Surrogate-model predictions

Task: estimate the estimated HSE06 result for F at a site normally held by O with substitutional Ba on the Al site as its nearest neighbour in theta-Al2O3 [C2/m] (remark: shallow levels aren't counted).
Answer: location of ε(+2/+1) above the valence band edge 0.59 eV

Task: estimate the ML-HSE06 result for N on O's site next to Y on Zr's site in HfZrO4 [Pc] (an ordered alloy) (remark: shallow levels aren't counted).
Answer: position of the +2/+1 level above the VBM 1.85 eV

Task: estimate the ML-estimated HSE06 result for the nearest-neighbour pair of substitutional W on the Ga site and substitutional Fe on the Ga site in β-Ga2O3 (remark: shallow levels aren't counted).
Answer: location of ε(+2/+1) above the valence band edge 2.49 eV

Q: What does ML-predicted HSE06 give for substitutional Sn on the Ga site in the first coordination shell of the As-on-O substitution in InGaZnO4 [P2/m] (an ordered alloy) (remark: shallow levels aren't counted)?
A: The ε(+1/0) above the valence band maximum is 1.63 eV.

Q: What does ML-predicted HSE06 give for a nearest-neighbor pair of a manganese atom at an interstitial site and fluorine substituting for arsenic in ZB GaAs (remark: shallow levels aren't counted)?
A: The transition level above valence band (+3/+2) is 0.07 eV.

Q: What does ML-HSE06 give for C at a site normally held by As and one Nb atom in place of a host B atom side by side in zinc-blende BAs (remark: shallow levels aren't counted)?
A: The ε(0/-1) − E_V is 1.57 eV.

Task: estimate the ML-estimated HSE06 result for Hf substituting for Y as a nearest neighbour of a single As atom replacing O in cubic Y2O3 [Ia-3] (remark: shallow levels aren't counted).
Answer: +3/+2 level, VBM-referenced 1.66 eV

Task: estimate the ML-HSE06 result for the first-neighbour pair formed by interstitial Si and Ag occupying one Si site in diamond cubic Si [Fd-3m] (remark: shallow levels aren't counted).
Answer: 0/-1 level, VBM-referenced 1.04 eV

Task: estimate the ML-estimated HSE06 result for one C atom in place of a host Si atom and the Fe-on-Si substitution on neighbouring sites in α-quartz SiO2 [P3221] (remark: shallow levels aren't counted).
Answer: location of ε(+2/+1) above the valence band edge 0.07 eV

Q: What does ML-estimated HSE06 give for Sb on C's site next to Si on C's site in 4H-SiC [P63mc] (remark: shallow levels aren't counted)?
A: The ε(+3/+2) − E_V is 0.12 eV.

Q: What does estimated HSE06 give for an extra, interstitial carbon atom next to interstitial hydrogen in baddeleyite-type HfO2 (remark: shallow levels aren't counted)?
A: The transition level above valence band (+1/-1) is 3.12 eV.

Task: estimate the ML-estimated HSE06 result for the Ge_Si-Ta_Si complex in β-Si3N4 (remark: shallow levels aren't counted).
Answer: transition level above valence band (0/-1) 3.87 eV

Q: What does surrogate HSE06 give for B on Sn's site next to Te on O's site in tetragonal rutile SnO2 (remark: shallow levels aren't counted)?
A: The thermodynamic charge transition level (+5/+3) from the valence band is 0.92 eV.

Task: estimate the estimated HSE06 result for Zn substituting for La adjacent to Si occupying one La site in hexagonal La2O3 (remark: shallow levels aren't counted).
Answer: thermodynamic 0/-2 level above the valence band 4.67 eV

Task: estimate the estimated HSE06 result for the As_O-Fe_i complex in bixbyite Sc2O3 (remark: shallow levels aren't counted).
Answer: transition level for +5/+3 relative to the VBM 1.53 eV

Q: What does ML-predicted HSE06 give for Ga at an interstitial site as a nearest neighbour of substitutional C on the Ga site in wurtzite GaN [P63mc] (remark: shallow levels aren't counted)?
A: The +2/+1 ionization level above the VBM is 2.48 eV.